Estimates, from a fitted model

For each compound: ML-estimated formation enthalpy [eV/at.]; ML-estimated bulk modulus K [gigapascals]; ML-estimated thermal conductivity [W/mK]; ML-estimated Debye θ [K]; ML-estimated melting temperature [kelvins]
Cu2Fe2Ge4Te13, -0.17, 34.1, 1.15, 180, 830
AgInNi2, -0.08, 133, 66, 280, 1300
LaCo0.8Fe0.2O2.982 (Pnma), -2.6, 152, 3.26, 420, 1900
EuGa2Ru2, -0.45, 101, 14.9, 260, 1500
B2Eu, -0.45, 120, 16.1, 430, 2200
Ca(AlH4)2, -0.22, 30.3, 5.00, 530, 680
F4LiNd, -4.0, 78, 4.09, 370, 1100
BaO3W (Pm-3m), -2.6, 195, 53, 420, 2200
Te2Tl, -0.16, 23.9, 0.69, 130, 660
CoZn, -0.11, 147, 43.7, 400, 1300
CdCl4Cu, -1.0, 22.9, 1.20, 180, 710
copper(II) iodide (CuI2), -0.23, 17.6, 1.48, 130, 650
CoH2O5Se, -1.0, 47.5, 2.29, 360, 780
PPt, -0.57, 186, 19.7, 270, 1400
Re3P7, -0.47, 212, 17.6, 560, 1900
Cr2Dy, 0.08, 87, 4.64, 270, 1600
Cl6Cs2KLa, -2.5, 16.5, 0.72, 160, 1100
Rb6Se7Te3Zn, -0.9, 16.3, 0.478, 150, 800
Co2NiSn, -0.10, 178, 50, 350, 1400
sulfur tetrachloride (SCl4), -0.30, 7.4, 1.33, 150, 250
Eu3Si4, -0.67, 60, 2.38, 290, 1400
LiSmO2, -3.2, 106, 2.80, 410, 2000
Tm2Re4O11 (C2/c), -2.4, 186, 4.14, 400, 1900
RbCa2Sb3O10, -2.2, 121, 2.34, 470, 1700